Crystal, Theory, Remark, Work per unit area to separate the interface into two free surfaces [J m-2]
orthorhombic LaRh (010)/cubic SnTe (111) junction, ML-r2SCAN+rVV10, this method failed a lab check, 1.58
orthorhombic Mo₂C (101)/cubic TiN (100) junction, ML-r2SCAN+rVV10, this method failed a lab check, 3.12
cubic MgRh₂O₄ (111)/orthorhombic GdScO₃ (110) junction, ML-r2SCAN+rVV10, this method failed a lab check, 2.82
cubic HfN (100)/tetragonal MnAl (101) junction, ML-r2SCAN+rVV10, this method failed a lab check, 2.26
"hexagonal BaAgSb (10-10)/cubic InP (100) junction, lattice match 2", ML-r2SCAN+rVV10, this method failed a lab check, 0.97
Pnma ThSe2(100) on Fm-3m InTe(100), ML-r2SCAN+rVV10, this method failed a lab check, 0.49
tetragonal Sn (110)/tetragonal BaHI (001) junction, ML-r2SCAN+rVV10, this method failed a lab check, 0.26
Fd-3m LaPt2(111) on Ibam SiS2(010), ML-r2SCAN+rVV10, this method failed a lab check, 1.63
Fm-3m Cs2PtCl6(111) on P63mc MoN(10-10), ML-r2SCAN+rVV10, this method failed a lab check, 0.81
tetragonal BiOI (001)/orthorhombic NiSi (001) junction, ML-r2SCAN+rVV10, this method failed a lab check, 0.44
tetragonal CuMnAs (001)/half-Heusler YPtSb (110) junction, ML-r2SCAN+rVV10, this method failed a lab check, 2.41
rhombohedral CrCl₃ (0001)/tetragonal InGaP₂ (100) [zincblende (110)] junction, ML-r2SCAN+rVV10, this method failed a lab check, 0.20
Pm-3m LaZn(110) on R-3m RbTbS2(10-14), ML-r2SCAN+rVV10, this method failed a lab check, 0.85
"rhombohedral AgScO₂ (0001)/cubic BaTe (100) junction, lattice match 2", ML-r2SCAN+rVV10, this method failed a lab check, 1.23
"α-Zn₂SiO₄ (21-31)/B1 HoN (100) junction, lattice match 2", ML-r2SCAN+rVV10, this method failed a lab check, 1.75
orthorhombic ZnSb (010)/antifluorite Na₂Te (111) junction, ML-r2SCAN+rVV10, this method failed a lab check, 0.28